At the ML-r2SCAN+rVV10 level, a-Te82S9Ge9 (remark: a learned potential made the glass) shows a formation energy per atom (E_form) of 0.09 eV per atom. According to ML-r²SCAN, Al2Sc11Ge8 (P4/mbm, tetragonal) has a predicted band gap of 0.00 eV. According to ML-r2SCAN+rVV10, V(C10H8N2)(C2O4) (C2, monoclinic) has an electron effective mass m* of 8.9 m₀. According to ML-r²SCAN, MoSn3ZrHfO10 (Pnma, orthorhombic) (temperature: 300) has an average lattice thermal conductivity κL at 300 K without isotope scattering (Boltzmann transport equation, r2SCAN) of 1.82 W m-1 K-1. At the ML-r2SCAN+rVV10 level, a single Ag ↔ Se site swap in ScAgBaSe2S (Cmcm, orthorhombic) (charge: 0) shows a formation energy of a close antisite pair of 3.34 eV. At the ML-r²SCAN level, Ru2P on CdSe(0001) shows an interface energy per unit area of 0.96 J m-2. At the ML-r²SCAN level, amorphous Si90Mg7Sr3 oxide (remark: a learned potential made the glass) shows a formation energy per atom (ΔEf) of -2.93 eV per atom. According to ML-r2SCAN+rVV10 with HSE06 band edges, Fm-3m NaCl(100) on Ibam GeSe2(010), fit 3 has a VBO (NaCl relative to GeSe2) of -1.34 eV.